Estimates, from a fitted model

Columns: ML-estimated formation enthalpy per atom [eV per atom]; ML-estimated thermal conductivity λ [W/m·K]; ML-estimated Debye temperature θ_D [kelvins]; ML-estimated modulus of compression [GPa]; ML-estimated highest Γ-point phonon frequency [wavenumbers]
K6Ba2Nb2S3O19 -2.42 1.21 311 39.8 1150
Ca2Zn5Pt3 -0.65 50.1 228 98 228
ZnCu2 (Cmcm) -0.10 210 313 123 233
LiGaH4 -0.14 3.40 294 10.0 1901
NdY -0.06 11.7 185 37.0 129
FeNiAl3 -0.43 13.4 537 141 409
Nb3Sb2 -0.36 5.6 267 117 262
V1.02S1.9O0.1 -1.03 2.95 340 59 484
SiGa3 -0.05 35.7 319 65 312
SiF5 (Pbcm, orthorhombic) -3.02 3.32 263 9.5 929
BaV2SiO8 -2.81 2.74 418 62 1070
Cs4ErPt2OF13 -2.64 0.69 181 26.7 668
MnTeRh (F-43m) -0.49 14.4 218 98 208
Cs2WO4 -2.35 1.13 155 22.3 910
RbCo2 0.25 12.3 170 36.3 289
Sr8Ta3PtN11 -1.16 2.09 321 91 863
Sc5As3 -1.27 3.26 380 92 305
BiSe0.64S0.36I -0.38 0.58 130 23.6 260
ZrMg2 -0.08 22.2 351 61 279
ReGe (P2_13, cubic) -0.06 10.6 350 221 276
NbGa1.79Cu0.21 (P6_3/mmc, hexagonal) -0.34 11.7 381 142 299
InCu3 -0.06 116 267 116 218
O5Cr3 (P6_3/mcm, hexagonal) -2.30 13.0 703 232 695
TiV3 -0.04 16.6 345 142 283